Properties predicted by machine learning (not calculations)

With ML-r2SCAN+D3, we obtain for a-Te0.73Si0.16As0.11 (remark: a learned potential made the glass) a predicted electronic band gap ignoring tail states of 1.09 eV.
With ML-DFT-HSE06, we obtain for amorphous Si83Ti10Sc7 oxynitride with 10% N (remark: a learned potential made the glass) a predicted bandgap energy with band tails included of 3.87 eV.
With ML-DFT-r2SCAN, we obtain for amorphous Al60Ge40 oxynitride with 36% N (remark: a learned potential made the glass) a predicted bandgap energy with band tails included of 2.87 eV.
Calculations on amorphous gallium aluminum oxynitride (Ga0.86Al0.14O0.947N0.368) with ML-DFT-r2SCAN (remark: a learned potential made the glass) yield a predicted bandgap energy with band tails included of 2.48 eV.
With ML-r2SCAN+D3, we obtain for amorphous Si20Ge9Te71 (remark: a learned potential made the glass) a predicted electronic band gap ignoring tail states of 1.14 eV.
With ML-DFT-HSE06, we obtain for amorphous yttrium silicon tantalum oxynitride (Y0.57Si0.39Ta0.04O1.056N0.453) (remark: a learned potential made the glass) a predicted bandgap energy with band tails included of 4.16 eV.
With ML-DFT-r2SCAN, we obtain for amorphous Y45Sr32Si23 oxide (remark: a learned potential made the glass) a predicted bandgap energy with band tails included of 4.03 eV.
With ML-r2SCAN+D3, we obtain for amorphous Ge29Ga7Se46S18 (remark: a learned potential made the glass) a predicted electronic band gap ignoring tail states of 1.73 eV.
Calculations on a-S0.56Si0.41Ga0.03 with ML-DFT-HSE06 (remark: a learned potential made the glass) yield a predicted electronic band gap ignoring tail states of 3.06 eV.
With ML-DFT-HSE06, we obtain for a-S0.67Te0.33 (remark: a learned potential made the glass) a predicted electronic band gap ignoring tail states of 1.85 eV.
With ML-DFT-r2SCAN, we obtain for amorphous Si92Al8 oxide (remark: a learned potential made the glass) a predicted bandgap energy with band tails included of 5.19 eV.
With ML-DFT-HSE06, we obtain for amorphous silicon tantalum magnesium titanium oxynitride (Si0.48Ta0.3Mg0.15Ti0.07O1.31N0.46) (remark: a learned potential made the glass) a predicted bandgap energy with band tails included of 3.44 eV.
Calculations on a-Te0.46As0.25Ge0.16Ga0.07Se0.06 with ML-r2SCAN+D3 (remark: a learned potential made the glass) yield a predicted electronic band gap ignoring tail states of 1.08 eV.
Calculations on amorphous Sb44Si19S30Se7 with ML-DFT-HSE06 (remark: a learned potential made the glass) yield a predicted electronic band gap ignoring tail states of 1.75 eV.
Calculations on amorphous As80Sc15Ti5 oxide with ML-DFT-HSE06 (remark: a learned potential made the glass) yield a predicted bandgap energy with band tails included of 4.53 eV.
With ML-DFT-HSE06, we obtain for amorphous Se77Y23 oxide (remark: a learned potential made the glass) a predicted bandgap energy with band tails included of 4.47 eV.
Calculations on a-Al0.52Si0.42La0.06O1.71 with ML-DFT-r2SCAN (remark: a learned potential made the glass) yield a predicted bandgap energy with band tails included of 4.28 eV.
With ML-DFT-r2SCAN, we obtain for a-Si0.79Y0.21Ox (remark: a learned potential made the glass) a predicted bandgap energy with band tails included of 4.81 eV.
Calculations on a-S0.49Sb0.21Ge0.18Si0.12 with ML-r2SCAN+D3 (remark: a learned potential made the glass) yield a predicted electronic band gap ignoring tail states of 1.66 eV.
With ML-DFT-HSE06, we obtain for a-Sr0.43Mg0.44Si0.13O1.13 (remark: a learned potential made the glass) a predicted bandgap energy with band tails included of 4.45 eV.
With ML-DFT-HSE06, we obtain for amorphous Te83Ta17 oxide (remark: a learned potential made the glass) a predicted bandgap energy with band tails included of 3.40 eV.
With ML-DFT-HSE06, we obtain for a-Al0.58Sr0.22Si0.2O1.49 (remark: a learned potential made the glass) a predicted bandgap energy with band tails included of 5.22 eV.
With ML-DFT-HSE06, we obtain for a-Te0.76Ge0.24 (remark: a learned potential made the glass) a predicted electronic band gap ignoring tail states of 1.24 eV.
Calculations on a-Te0.46Ge0.25As0.16Si0.13 with ML-DFT-HSE06 (remark: a learned potential made the glass) yield a predicted electronic band gap ignoring tail states of 1.41 eV.